- alpha-tantalum metal, dilute Cr solute: ML-r2SCAN impurity solution energy relative to its pure element 0.47 eV
- NiAl/Ge(100) interface: ML-r2SCAN interface energy 1.26 J/m2